Estimates, from a fitted model

Columns: ML-estimated energy of formation [eV/atom]; ML-estimated thermal conductivity [W/(m K)]; ML-estimated hardness [GPa]; ML-estimated bulk modulus B [GPa]; ML-estimated shear modulus μ [GPa]
Cu22La3 | -0.09 40 4.5 100 35.6
BaSO3 (barium sulfite) (P21/m) | -2.5 2.4 2.3 51 24.6
Al2Er3Cl15 | -2.3 1.1 1.3 18 8.9
CCl2 | -0.19 3.7 0.8 8 4.56
La5Sn3 | -0.79 1.2 2.4 49 27.2
WK2S4 (Pnma) | -1.1 1.3 0.9 16 7.2
Ru2Ni | 0.06 59 3.3 270 134
PdAl2Mg | -0.55 53 5.5 100 48.3
Sn0.97V0.03O2 | -2.0 58 12 210 100
YC3SCl13 | -0.8 1.1 0.9 9 4.46
PAuCl6 | -0.64 0.9 0.67 8 4.18
Fe3CaCl11 | -1.4 1.5 1.5 18 9.0
Ti3N | -1.1 15 9 160 81
Ga4Ti3Na6O15 | -2.5 2.9 5.8 80 42.2
Al2Hg3O6 | -1.8 3.6 5.2 100 40.0
TeO4 | -0.46 11 5.5 39 44.1
ReLiCl4O2 | -1.3 1.5 1.2 13 7.7
LaPdCu | -0.56 21 3.0 76 21.2
Hf3B3Te2Pd9 | -0.67 10 5.1 150 44.6
Ti4Gd2Ba6S17 | -2.0 0.54 2.6 60 29.4
F2Y | -3.7 10 5.0 80 37.9
Ag2SnSe4Pd | -0.28 0.58 1.4 43 13.1
Co1.84Fe0.16O3 | -1.3 10 13 210 85
ReSc6B12 | -0.9 23 21 210 179
Bi2InAs3 | -0.08 2.7 1.5 45 20.0
Fe2SO6 | -1.6 6.2 5.6 90 48.4
V0.9Ni0.1 | -0.09 22 5.6 170 59
NiSc3Ge3 (C2/m) | -0.9 6.7 7.3 110 64
SnHf3 | -0.39 10 5.2 120 46.9
BaN2O11Ta2 | -1.9 1.8 3.3 54 33.0
GaTiMg2 | -0.24 32 2.6 68 44.5
Ga4Mn3 | -0.20 8 4.2 90 46.4